Machine-learning estimates, not calculations

With surrogate r2SCAN+rVV10, we obtain for a film of CrB-type NiB(010) on orthorhombic P(010) (remark: this method failed a lab check: work of separation) an ideal work of separation of 1.13 J/m².
Calculations on Pbcn W2C(101) on I41md TaAs(101) with surrogate r2SCAN+rVV10 yield an ideal work of separation of 4.17 J/m².
With surrogate r2SCAN+rVV10, we obtain for R-3m Ti5Al2C3(0001) on I41/amd TiO2(112) (remark: this method failed a lab check: work of separation) an ideal work of separation of 2.93 J/m².
Calculations on a film of tetragonal CoSn$_{2}$(110) on β-BeO$_{2}$H$_{2}$(101) with surrogate r2SCAN+rVV10 (remark: this method failed a lab check: work of separation) yield an ideal work of separation of 0.43 J/m².
Calculations on a film of tetragonal TiAl(101) on cubic K$_{2}$SnCl$_{6}$(110) with surrogate r2SCAN+rVV10 (remark: this method failed a lab check: work of separation) yield an ideal work of separation of 1.27 J/m².
With surrogate r2SCAN+rVV10, we obtain for a film of Cu3Au-type VIr$_{3}$(100) on cubic CsPbBr$_{3}$(100) (remark: this method failed a lab check: work of separation) an ideal work of separation of 1.44 J/m².
With surrogate r2SCAN+rVV10, we obtain for P4/mmm Sr2Nb5O9(001) on I4/mcm Ta2B(001) an ideal work of separation of 3.21 J/m².
Calculations on P6/mmm HfB2(10-11) on P63/mmc Os(0001) with surrogate r2SCAN+rVV10 yield an ideal work of separation of 4.65 J/m².
Calculations on a film of ε-GaSe(0001) on rhombohedral Bi$_{2}$Se$_{3}$(0001) with surrogate r2SCAN+rVV10 yield an ideal work of separation of 0.23 J/m².
Calculations on a film of tetragonal SrNb$_{4}$O$_{6}$(001) on trigonal Ta$_{2}$C(01-11) with surrogate r2SCAN+rVV10 yield an ideal work of separation of 1.99 J/m².
Calculations on a film of MgCu2-type ScNi$_{2}$(100) on body-centered cubic Li(100) with surrogate r2SCAN+rVV10 yield an ideal work of separation of 2.18 J/m².
Calculations on a film of tetragonal CuAlS$_{2}$(110) on rhombohedral ZnTiO$_{3}$(10-14) with surrogate r2SCAN+rVV10 yield an ideal work of separation of 1.25 J/m².
Calculations on C2/c Cu6Sn5(110) on Pnma Sr2Sn(001) with surrogate r2SCAN+rVV10 (remark: this method failed a lab check: work of separation) yield an ideal work of separation of 1.28 J/m².
With surrogate r2SCAN+rVV10, we obtain for Pnma CoB(110) on Im-3m Na(100) an ideal work of separation of 1.82 J/m².
Calculations on a film of cubic PdCu$_{3}$(100) on tetragonal TeO$_{2}$(100) with surrogate r2SCAN+rVV10 (remark: this method failed a lab check: work of separation) yield an ideal work of separation of 1 J/m².
With surrogate r2SCAN+rVV10, we obtain for the Cu(111)/YVO$_{4}$(100) interface (remark: this method failed a lab check: a work of adhesion's change between two substrates) an ideal work of separation of 0.74 J/m².
Calculations on a film of cubic HfRu(110) on orthorhombic CaZrO$_{3}$(100) with surrogate r2SCAN+rVV10 (remark: this method failed a lab check: work of separation) yield an ideal work of separation of 2.38 J/m².
Calculations on I4/mcm CuAl2(101) on R-3m Sb(0001) with surrogate r2SCAN+rVV10 yield an ideal work of separation of 0.84 J/m².
Calculations on P4/nmm ZrSiSe(001) on Pbca HfO2(010) with surrogate r2SCAN+rVV10 (remark: this method failed a lab check: work of separation) yield an ideal work of separation of 1.11 J/m².
With surrogate r2SCAN+rVV10, we obtain for the Pt(001)/ZnWO$_{4}$(010) interface (remark: this method failed a lab check: a work of adhesion's change between two substrates) an ideal work of separation of 0.85 J/m².
With surrogate r2SCAN+rVV10, we obtain for a film of rhombohedral AgScO$_{2}$(11-20) on orthorhombic InGaN$_{2}$(010) [wurtzite (10-10)] an ideal work of separation of 2.09 J/m².
With surrogate r2SCAN+rVV10, we obtain for a film of cubic HoTe(100) on cubic ZrMo$_{2}$(100) an ideal work of separation of 2.24 J/m².
Calculations on a film of hexagonal MgB$_{2}$(0001) on CuAu-type NbIr(110) with surrogate r2SCAN+rVV10 yield an ideal work of separation of 5.61 J/m².
Calculations on a film of tetragonal TaMoN(001) on trigonal Ta$_{2}$C(10-10) with surrogate r2SCAN+rVV10 yield an ideal work of separation of 3.72 J/m².